Machine-learning estimates, not calculations

Calculations on tetragonal tantalum dioxide (100) on trigonal Sb$_{2}$Te (0001) with ML-predicted r2SCAN+rVV10 yield a work of separation of 0.25 J/m². With ML-predicted r2SCAN+rVV10, we obtain for cubic iron rhodium (100) on β-W (111) a work of separation of 5.49 J/m². Calculations on tetragonal NbPd$_{3}$ (001) on scheelite-type SrZnF$_{4}$ (001) with ML-predicted r2SCAN+rVV10 (remark: this method failed a lab check: work of separation) yield a work of separation of 1.82 J/m². With ML-predicted r2SCAN+rVV10, we obtain for cubic YbHg (110) on hexagonal tungsten diboride (10$\bar{1}$2) a work of separation of 2.46 J/m². Calculations on calcium zirconate (001) covered by cerium (111) with ML-predicted r2SCAN+rVV10 (remark: this method failed a lab check: a work of adhesion's change between two substrates) yield a work of separation of 1.64 J/m². Calculations on tetragonal InGaAs$_{2}$ (001) [zincblende (100)] on cubic chromium nitride (100) with ML-predicted r2SCAN+rVV10 yield a work of separation of 1.2 J/m². With ML-predicted r2SCAN+rVV10, we obtain for fcc platinum (111) on monoclinic Pt$_{3}$Si (11$\bar{1}$) a work of separation of 3.85 J/m². With ML-predicted r2SCAN+rVV10, we obtain for trigonal titanium ditelluride (0001) on bcc tantalum (110) a work of separation of 1.96 J/m². With ML-predicted r2SCAN+rVV10, we obtain for P42/nmc ZrO2(001) on Pm-3m KMgF3(100) a work of separation of 0.86 J/m². Calculations on I41md NbP(101) on F-43m ZnTe(110) with ML-predicted r2SCAN+rVV10 (remark: this method failed a lab check: work of separation) yield a work of separation of 1.42 J/m². With ML-predicted r2SCAN+rVV10, we obtain for Si-terminated titanium silicon carbide (0001) covered by rhodium (111) (remark: this method has passed no lab check, and failed one on pairs that react) a work of separation of 5.24 J/m². With ML-predicted r2SCAN+rVV10, we obtain for cubic lead telluride (100) on orthorhombic AlInN$_{2}$ (010) [wurtzite (10-10)] a work of separation of 0.97 J/m². Calculations on cubic indium phosphide (111)A on orthorhombic BaCu$_{2}$Se$_{2}$ (101) with ML-predicted r2SCAN+rVV10 yield a work of separation of 1.32 J/m². With ML-predicted r2SCAN+rVV10, we obtain for bcc tantalum (110) on hexagonal Ta$_{2}$GaC (0001) a work of separation of 5.75 J/m². With ML-predicted r2SCAN+rVV10, we obtain for CsCl-type SmRh (100) on rhombohedral sodium yttrium sulfide (0001) (remark: this method failed a lab check: work of separation) a work of separation of 1.08 J/m². Calculations on orthorhombic RuGa$_{2}$ (010) on pyrite-type platinum diarsenide (110) with ML-predicted r2SCAN+rVV10 yield a work of separation of 2.39 J/m². With ML-predicted r2SCAN+rVV10, we obtain for spinel cobalt(II,III) oxide (100) on tetragonal BaCu$_{2}$O$_{2}$ (001) a work of separation of 2.86 J/m². With ML-predicted r2SCAN+rVV10, we obtain for P-31m PbSb2O6(11-20) on Pnma SrCaSn(100) a work of separation of 2.32 J/m². With ML-predicted r2SCAN+rVV10, we obtain for hexagonal Y$_{5}$Ge$_{3}$ (0001) on tetragonal ditantalum silicide (112) a work of separation of 2.88 J/m². With ML-predicted r2SCAN+rVV10, we obtain for hexagonal NbAu$_{2}$ (10$\bar{1}$1) on orthorhombic silver metasilicate (010) (remark: this method failed a lab check: work of separation) a work of separation of 2.58 J/m². With ML-predicted r2SCAN+rVV10, we obtain for Im-3m Nb(110) on P21/c MoO2(010) a work of separation of 3.36 J/m². With ML-predicted r2SCAN+rVV10, we obtain for β′-NbRu (110) on trigonal BaMg$_{2}$P$_{2}$ (10$\bar{1}$1) (remark: this method failed a lab check: work of separation) a work of separation of 1.7 J/m². With ML-predicted r2SCAN+rVV10, we obtain for tetragonal copper dialuminide (110) on CsCl-type TbZn (111) a work of separation of 2.93 J/m². Calculations on Pm-3m TiRe(100) on Pm-3m LaCd(110) with ML-predicted r2SCAN+rVV10 yield a work of separation of 3.3 J/m².